trigonal MgPd₃Sr₂ (P3̄m1, no. 164) / ML-r2SCAN / bulk modulus B 56 GPa
orthorhombic B₂DyV₂ (Fddd, no. 70) / ML-r2SCAN / bulk modulus B 154 GPa